Estimated by a model fitted to DFT

compound & case & theory & result \\
\hline
h-BN & complex of a single Hf atom replacing B and the Ge_B substitutional defect at nearest-neighbour separation & ML-HSE06 & binding energy (positive if they attract) (Ge_B(-1) + Hf_B(+1) → Ge_B–Hf_B(0)) 1.68 eV \\
zinc-blende SiGe & nearest-neighbour configuration of one S atom in place of a host Si atom and a single O interstitial, an ordered alloy & ML-estimated HSE06 & binding energy at E_F = the valence band's top 0.27 eV \\